According to ML-r2SCAN with HSE06 band edges, the interface between hafnium monosilicide and gallium nitride (000-1) (remark: this method failed a lab check) has an electron barrier of 0.5 eV.
According to ML-r2SCAN with HSE06 band edges, the interface between gadolinium hexaboride and α-Ga$_2$O$_3$(11-20) (remark: this method failed a lab check; 4f levels left out) has an electron barrier of 0.0 eV.
According to ML-r2SCAN with HSE06 band edges, NbAl3 on SiGe(110) (remark: this method failed a lab check) has an electron barrier of 0.6 eV.
At the ML-r2SCAN with HSE06 band edges level, Sc5Si3 on Si(110), with segregated In (remark: this method failed a lab check) shows an electron barrier of 0.3 eV.
According to ML-r2SCAN with HSE06 band edges, the interface between ScNi$_2$Ga and gallium nitride (000-1) (remark: this method failed a lab check) has an electron barrier of 0.4 eV.
At the ML-r2SCAN with HSE06 band edges level, the interface between dititanium nitride and Ga$_2$AsSb(110) (remark: this method failed a lab check) shows an electron barrier of 0.1 eV.
At the ML-r2SCAN with HSE06 band edges level, the interface between RuGa and cadmium telluride (001) (remark: this method failed a lab check) shows an electron barrier of 0.5 eV.
According to ML-r2SCAN with HSE06 band edges, the interface between IrSn$_2$ and gallium nitride (0001) (remark: this method failed a lab check) has an electron barrier of 0.8 eV.
According to ML-r2SCAN with HSE06 band edges, the interface between palladium monogermanide and AlGaN$_2$(0001) (remark: this method failed a lab check) has an electron barrier of 2.0 eV.
According to ML-r2SCAN with HSE06 band edges, the interface between Y$_5$Sn$_3$ and diamond(100) (remark: this method failed a lab check) has an electron barrier of 4.2 eV.
At the ML-r2SCAN with HSE06 band edges level, the interface between MgCu$_2$ and SiGe(100) (remark: this method failed a lab check) shows an electron barrier of 0.5 eV.
According to ML-r2SCAN with HSE06 band edges, the interface between ScPd$_2$Ga and InAlAs$_2$(001) (remark: this method failed a lab check) has an electron barrier of 0.4 eV.